Co1 Ho2 La2 O11 Pb2 [P21212] by ML-r2SCAN → effective hole mass 6.1 m_e
Ba5 La3 S8 [R-3m] by ML-r2SCAN → average linear thermal expansivity at T = 300 K 12.1 ppm/°C
fcc Ag (100)/rhombohedral RbNdO2 (0001) by ML-r²SCAN+rVV10 (remark: this method failed a lab check) → work per unit area to separate the interface into two free surfaces 0.34 J m-2
In1 O5 Sc1 Sr2 [Ima2] by ML-r2SCAN → lattice contribution to the thermal conductivity at 300 K (directional average, single isotope per element, r2SCAN + BTE) 2.51 W/(m K)
Mn1 O6 Ta2 (120) surface [Pbcn] by ML-r2SCAN → VBM depth below vacuum 5.73 eV
Cu2 Ge1 S3 [Cc], Cu antisite on the Ge site, optimal growth conditions for forming the defect by ML-r²SCAN with HSE06 band edges (remark: further charges may be stable) → formation energy for EF in the middle of the band gap 1.22 eV
Au1 Pd3 Ti2 [P-3m1], neutral Au-site vacancy, at the Au-rich extreme by ML-r2SCAN → ΔEf 1.55 eV
Ni–Co–B glass (48 at.% Ni, 42 at.% Co and 10 at.% B) by ML-r2SCAN (remark: a learned potential made the glass) → mass density 8.70 g/cc
Ca2 Ga7 In1 P1 Sb9 Zn1 [R3m] by ML-r²SCAN+rVV10 → average electron effective mass 0.096 m_e
Th5Ge2Sb2 [Cmcm] by ML-r2SCAN → bulk elastic modulus 85 GPa
C1 Mn1 Re3 [P63mc] by ML-HSE06 → predicted E_gap 0.00 eV
crystalline Mo3La/amorphous ZrO2 interface, with 4.5 O/nm² at the interface by ML-r2SCAN (remark: a learned potential made the glass; this method failed a lab check) → WF_eff 3.54 eV
KMg3In2As6 [P4/n] by ML-r²SCAN+rVV10 → shear modulus μ 16.4 GPa
Ge1 O4 Sr2 [I4/mmm] by ML-r2SCAN → predicted E_gap 3.66 eV
GaP (110) with a VPd2 overlayer by ML-r2SCAN → interfacial energy per unit area (γ_int) 0.27 J m-2
(Be,Rb)Ox-inserted amorphous SiO2/HfO2 (inserted cations: 75% Be, 25% Rb) by ML-r2SCAN (remark: a learned potential made the glass; this method failed a lab check; the HfO2 is largely crystalline) → ΔVT -0.564 V
Te4As12Se21S3 [P3m1] by ML-r²SCAN+rVV10 → shear modulus μ 15.3 GPa
Cs2BaPb2S4 [C2221] by ML-r²SCAN+rVV10 (remark: without LO-TO splitting) → highest Γ-point phonon frequency 283 1/cm
β-Al1.5In0.5O3/β-AlIn0.25Ga0.75O3 heterostructure on β-Ga2O3(001) by an ML model of a dielectric-dependent hybrid+SOC (remark: this method failed a lab check) → ΔEv (β-Al1.5In0.5O3 relative to β-AlIn0.25Ga0.75O3) -0.13 eV
Au2 In1 Y1 [Fddd] by ML-PBEsol+SOC → room-temperature resistivity 32.4 μΩ cm
Ca4 Ge1 O12 Ta2 [R3m] by ML-r2SCAN (remark: without LO-TO splitting) → highest Γ-point phonon frequency 906 1/cm
Al2 Ge2 Mg1 Sr1 [P-3m1] by ML-r2SCAN → shear modulus μ 24.9 GPa
Fe [Im-3m], aluminum dissolved at low concentration by ML-r2SCAN → solution energy relative to the elemental solute -0.73 eV
LiCaPtAg [F-43m] by ML-r²SCAN+rVV10 → shear modulus μ 21.2 GPa